A machine-learned model estimated all of the following values to approximate the stated functional; they are not calculations or measurements. Some random noise has been added.

The predicted complex binding energy (sum of the two neutral formation energies minus that of the neutral pair) for the nearest-neighbour configuration of B at a site normally held by Mo and Cu at a site normally held by Mo in bulk 2H-MoS2, using ML-HSE06, is 1.64 eV.
As for the nearest-neighbour pair of one W atom in place of a host Be atom and As on the Be sublattice in wurtzite BeO (remark: all defects neutral), the pairwise binding energy with ML-HSE06 comes out at about 1.5 eV.
The ML-HSE06 functional places the neutral binding energy (referenced to the two isolated neutral defects, positive if pairing is favoured) for the nearest-neighbour configuration of Al substituting for Si and an interstitial Ru atom in SiC (P63mc) at 3.45 eV.
Entry for the 1NN complex of Ge on the W sublattice with one Hf atom adsorbed on the sheet in monolayer WS2: ML-HSE06 binding energy (energy released when two neutral defects form a neutral pair) = about 2.9 eV.
